{"compound": "Zn(0001)/Pd2Si(10−11) stack", "method": "ML-r2SCAN+rVV10", "remark": "this method failed a lab check", "interface separation energy [J m⁻²]": 1.92}
{"compound": "Fe(110)/Zr-terminated SrZrO3(101) stack", "method": "ML-r2SCAN+rVV10", "remark": "this method failed a lab check", "interface separation energy [J m⁻²]": 1.73}
{"compound": "Ag(001)/Ni2B(112) stack", "method": "ML-r2SCAN+rVV10", "remark": "this method failed a lab check", "interface separation energy [J m⁻²]": 2.64}
{"compound": "Ag(111)/rutile-structured SiO2(110) stack", "method": "ML-r2SCAN+rVV10", "remark": "this method failed a lab check", "interface separation energy [J m⁻²]": 0.66}
{"compound": "Au(111)/CeO2(111) stack", "method": "ML-r2SCAN+rVV10", "remark": "this method failed a lab check", "interface separation energy [J m⁻²]": 0.76}
{"compound": "Os(0001) on NaCl(001) (rock salt structure)", "method": "ML-r2SCAN+rVV10", "remark": "this method failed a lab check", "interface separation energy [J m⁻²]": 0.45}
{"compound": "Li(110)/La2SiO5(−101) stack", "method": "ML-r2SCAN+rVV10", "remark": "this method failed a lab check", "interface separation energy [J m⁻²]": 0.97}
{"compound": "Pd(001)/Ni2B(101) stack", "method": "ML-r2SCAN+rVV10", "remark": "this method failed a lab check", "interface separation energy [J m⁻²]": 4.10}
{"compound": "Co(0001) on V2C(111) (ζ-Fe2N structure)", "method": "ML-r2SCAN+rVV10", "remark": "this method failed a lab check", "interface separation energy [J m⁻²]": 3.85}
{"compound": "Pt(001)/HfN(110) stack", "method": "ML-r2SCAN+rVV10", "remark": "this method failed a lab check", "interface separation energy [J m⁻²]": 4.72}
{"compound": "CoAl(110)/InTaO4(010) stack", "method": "ML-r2SCAN+rVV10", "remark": "this method failed a lab check", "interface separation energy [J m⁻²]": 1.68}
{"compound": "Tl(0001)/Mo-terminated MoC(0001) stack", "method": "ML-r2SCAN+rVV10", "remark": "this method failed a lab check", "interface separation energy [J m⁻²]": 2.08}